compound; space group; theory; result
InAl₂P₃; Cc; ML-HSE06 with spin-orbit coupling where it matters, averaged at 300 K, over all directions; mean hole mass in HSE06 0.6 mₑ
Cs₂Al₂O(OH)₆; Aea2; ML-r²SCAN; hole mass 13 m_e
Li₄As₂O₇; P1̄; ML-r²SCAN; hole mass 10 m_e
Dy₃W₃Br₂ClO₁₂; P2₁/c; ML-r²SCAN; hole mass 2.2 m_e
K₇MnLu₂B₁₅O₃₀; R32; ML-r²SCAN; hole mass 12 m_e
Mg2(SO4)S; P2221; ML-r2SCAN+rVV10; hole mass 2.9 m_e
TlAgW₂O₆; C2/c; ML-r²SCAN; hole mass 3 m_e
Sr₂GeTe₅PbSe; P3; ML-r2SCAN+rVV10; hole mass 0.7 m_e
Ti₂Rh₂BiSb; Cm; ML-r²SCAN; hole mass 1.0 m_e
Na₂SrMnV₂O₈; P2₁/c; ML-r2SCAN+U; hole mass 11 m_e
C₁₀H₅Li₂N₃O₄; Cc; ML-r2SCAN+rVV10; hole mass 11 m_e
AcP₃O₉; C222₁; ML-r²SCAN; hole mass 4 m_e